Machine-learning estimates, not calculations

[estimated r2SCAN] Ge, Nb_int in the +1 charge state, diamond-cubic: migration barrier = 1.53 eV